Surrogate-model predictions

{"compound": "body-centered cubic tungsten(110) on top of CaGe2O5(100)", "method": "ML-predicted r2SCAN+rVV10", "remark": "this method failed a lab check: work of separation", "interface separation energy [J/m^2]": 2.15}
{"compound": "titanium dioxide (112) (I41/amd) on top of Sr3GaN3(0001)", "method": "ML-predicted r2SCAN+rVV10", "interface separation energy [J/m^2]": 0.89}
{"compound": "CsHgF3(100) on top of CsCuO(100)", "method": "ML-predicted r2SCAN+rVV10", "interface separation energy [J/m^2]": 1.06}
{"compound": "Co2Al9(001) on top of lithium(110)", "method": "ML-predicted r2SCAN+rVV10", "interface separation energy [J/m^2]": 1.89}
{"compound": "calcium selenide (100) on top of antimony selenide (101)", "method": "ML-predicted r2SCAN+rVV10", "interface separation energy [J/m^2]": 0.35}
{"compound": "silver sulfate (011) on top of lanthanum gallate (001)", "method": "ML-predicted r2SCAN+rVV10", "interface separation energy [J/m^2]": 1.26}
{"compound": "platinum manganese (101) on top of rhenium(0001)", "method": "ML-predicted r2SCAN+rVV10", "interface separation energy [J/m^2]": 4.64}
{"compound": "lithium(100) on top of Ti6O(10-10)", "method": "ML-predicted r2SCAN+rVV10", "interface separation energy [J/m^2]": 1.97}
{"compound": "platinum(110) on top of Hf3Ge2(100)", "method": "ML-predicted r2SCAN+rVV10", "interface separation energy [J/m^2]": 5.95}
{"compound": "TbMg(111) on top of MnIr(112)", "method": "ML-predicted r2SCAN+rVV10", "interface separation energy [J/m^2]": 3.36}
{"compound": "P-421c Pd4Se(100) on P4/nmm SmSF(001)", "method": "ML-predicted r2SCAN+rVV10", "remark": "this method failed a lab check: work of separation", "interface separation energy [J/m^2]": 1.7}
{"compound": "yttrium diboride (10-11) on top of tantalum triselenide (10-2)", "method": "ML-predicted r2SCAN+rVV10", "interface separation energy [J/m^2]": 1.64}
{"compound": "Fe3Al2Si4(010) on top of Pd3Sn(111)", "method": "ML-predicted r2SCAN+rVV10", "interface separation energy [J/m^2]": 3}
{"compound": "P21/m ZrTe3(001) on I-42m Ag2ZnSnS4(001)", "method": "ML-predicted r2SCAN+rVV10", "remark": "this method failed a lab check: work of separation", "interface separation energy [J/m^2]": 0.46}
{"compound": "niobium arsenide (001) on top of vanadium(100)", "method": "ML-predicted r2SCAN+rVV10", "interface separation energy [J/m^2]": 4.74}
{"compound": "P-3m1 La2O2S(0001) on P4/nmm LiOH(001)", "method": "ML-predicted r2SCAN+rVV10", "interface separation energy [J/m^2]": 0.72}
{"compound": "Sr2Nb5O9(001) on top of Y3Ge5(001)", "method": "ML-predicted r2SCAN+rVV10", "interface separation energy [J/m^2]": 1.25}
{"compound": "I4/mcm KInTe2(110) on R-3m CdCN2(11-20)", "method": "ML-predicted r2SCAN+rVV10", "interface separation energy [J/m^2]": 0.82}
{"compound": "arsenic(0001) on top of palladium sulfide (110)", "method": "ML-predicted r2SCAN+rVV10", "remark": "this method failed a lab check: work of separation", "interface separation energy [J/m^2]": 0.47}
{"compound": "P6/mmm YSi2(10-10) on P42/mnm GeO2(100)", "method": "ML-predicted r2SCAN+rVV10", "remark": "this method failed a lab check: work of separation", "interface separation energy [J/m^2]": 1.98}
{"compound": "copper disulfide (100) on top of hexagonal niobium nitride (10-10)", "method": "ML-predicted r2SCAN+rVV10", "interface separation energy [J/m^2]": 0.63}
{"compound": "silver sulfate (001) on top of gold(I) bromide (001)", "method": "ML-predicted r2SCAN+rVV10", "interface separation energy [J/m^2]": 0.29}
{"compound": "Co2FeAl(100) on top of rubidium fluoride (100)", "method": "ML-predicted r2SCAN+rVV10", "remark": "this method failed a lab check: work of separation", "interface separation energy [J/m^2]": 0.36}
{"compound": "thulium oxysulfide (0001) on top of cadmium telluride (110)", "method": "ML-predicted r2SCAN+rVV10", "interface separation energy [J/m^2]": 0.34}
{"compound": "lanthanum copper oxysulfide (001) on top of MgAs4(100)", "method": "ML-predicted r2SCAN+rVV10", "interface separation energy [J/m^2]": 1.35}
{"compound": "hafnium(0001) on top of ZrCoBi(110)", "method": "ML-predicted r2SCAN+rVV10", "remark": "this method failed a lab check: work of separation", "interface separation energy [J/m^2]": 3.26}
{"compound": "Ba2Nb5O9(001) on top of dihafnium silicide (001)", "method": "ML-predicted r2SCAN+rVV10", "interface separation energy [J/m^2]": 2.89}
{"compound": "zirconium ditelluride (0001) on top of iridium oxide (100)", "method": "ML-predicted r2SCAN+rVV10", "interface separation energy [J/m^2]": 0.44}
{"compound": "silver(110) on top of copper dialuminide (101)", "method": "ML-predicted r2SCAN+rVV10", "interface separation energy [J/m^2]": 2.03}
{"compound": "KHgF3(110) on top of YNiBi(100)", "method": "ML-predicted r2SCAN+rVV10", "interface separation energy [J/m^2]": 2.81}
{"compound": "bismuth oxyfluoride (001) on top of strontium sulfide (100)", "method": "ML-predicted r2SCAN+rVV10", "interface separation energy [J/m^2]": 0.61}
{"compound": "CuAu(110) on top of cadmium(0001)", "method": "ML-predicted r2SCAN+rVV10", "interface separation energy [J/m^2]": 2.03}